Properties predicted by machine learning for possibly hypothetical materials (not first-principles results)

Calculations on the (100) face of Y6B18SbAs2 (P212121) with ML-r²SCAN yield an E_vac − EF of 4.07 eV.

Calculations on amorphous Sb19Ge6S75 with ML-r2SCAN+rVV10 (remark: a learned potential made the glass) yield a Young's modulus E of 15.6 GPa.

With ML-r²SCAN, we obtain for glassy Ge27Sb18Te23S32 (remark: a learned potential made the glass) an εs of 23.8.

Calculations on Ca vacancy migration in CaSi2O5 (Pnma) (ion charge: 2, path: the easiest) with ML-r2SCAN on a learned potential's paths yield a migration energy of 2.10 eV.

With ML-r²SCAN, we obtain for the (111) face of Tm4Ti3SnO14 (Fd-3m) an E_surf of 1.36 J m⁻².

Calculations on amorphous La0.9Ta0.1O0.97N0.42 on GaN with ML-r2SCAN with hybrid band edges (remark: a learned potential made the glass; this method failed a lab check) yield a conduction band offset (La0.9Ta0.1O0.97N0.42 relative to GaN) of 0.86 eV.

With ML-r²SCAN, we obtain for the (10-2) face of SrLuYTiO6 (P21) an E_surf of 1.31 J m⁻².

With ML-r2SCAN+rVV10, we obtain for amorphous Co47Nb32Zr21 oxide (remark: a learned potential made the glass) a Young's modulus E of 97 GPa.